Machine-learning estimates, not calculations

Cr$_{3}$Si (100) [Pm$\bar{3}$n] deposited on MnAl (001) [P4/mmm] by ML-predicted r²SCAN+rVV10 -> work of separation 5 J m-2
Ni$_{3}$Sn$_{4}$ (001) [C2/m] deposited on ZnSb (010) [Pbca] by ML-predicted r²SCAN+rVV10 (remark: this method failed a lab check: work of separation) -> work of separation 1.22 J m-2
YPt$_{3}$ (100) [Pm$\bar{3}$m] deposited on WSi$_{2}$ (001) [I4/mmm] by ML-predicted r²SCAN+rVV10 -> work of separation 4.75 J m-2
Ca$_{2}$ZnN$_{2}$ (001) [I4/mmm] deposited on SrMg$_{2}$N$_{2}$ (10$\bar{1}$1) [P$\bar{3}$m1] by ML-predicted r²SCAN+rVV10 -> work of separation 1.6 J m-2
P63/mmc C(0001) on P3121 Te(10-10) by ML-predicted r²SCAN+rVV10 (remark: this method failed a lab check: work of separation) -> work of separation 0.24 J m-2
MgPSe$_{3}$ (0001) [R$\bar{3}$] deposited on KBr (100) [Fm$\bar{3}$m] by ML-predicted r²SCAN+rVV10 -> work of separation 0.21 J m-2
Ti$_{6}$Ge$_{5}$ (010) [Ibam] deposited on Y$_{2}$C (0001) [R$\bar{3}$m] by ML-predicted r²SCAN+rVV10 -> work of separation 2.72 J m-2
MoP (10$\bar{1}$0) [P$\bar{6}$m2] deposited on CsPbBr$_{3}$ (100) [Pm$\bar{3}$m] by ML-predicted r²SCAN+rVV10 (remark: this method failed a lab check: work of separation) -> work of separation 0.52 J m-2
Al (001) deposited on Ta-terminated Ta$_{2}$AlC (0001) (211 MAX structure) by ML-predicted r²SCAN+rVV10 (remark: this method has passed no lab check, and failed one on pairs that react) -> work of separation 4.31 J m-2
I-43d Y2C3(100) on I4/mcm Ta2B(001) by ML-predicted r²SCAN+rVV10 -> work of separation 3.4 J m-2
Pm-3m YZn(100) on Pnma Sr2Si(100) by ML-predicted r²SCAN+rVV10 (remark: this method failed a lab check: work of separation) -> work of separation 1.44 J m-2
Ir (110) [Fm$\bar{3}$m] deposited on Sc$_{5}$Si$_{3}$ (0001) [P6$_{3}$/mcm] by ML-predicted r²SCAN+rVV10 -> work of separation 5.55 J m-2
BaMgF$_{4}$ (010) [Cmc2$_{1}$] deposited on CsAu (100) [Pm$\bar{3}$m] by ML-predicted r²SCAN+rVV10 -> work of separation 0.38 J m-2
LiTl (110) [Pm$\bar{3}$m] deposited on RuAl (110) [Pm$\bar{3}$m] by ML-predicted r²SCAN+rVV10 -> work of separation 2.42 J m-2
CuScS$_{2}$ (11$\bar{2}$0) [P3m1] deposited on SrZrO$_{3}$ (110) [Pm$\bar{3}$m] by ML-predicted r²SCAN+rVV10 -> work of separation 1.24 J m-2
P63/mcm Y5Ge3(10-10) on P4/mmm TiAlN2(001) [rock salt (100)] by ML-predicted r²SCAN+rVV10 -> work of separation 1.7 J m-2